Values estimated by a neural network (not calculations).

We ran ML-r2SCAN+rVV10 on BaAgSb2 [P4/nmm] and found that its characteristic Debye temperature Θ is 186 K.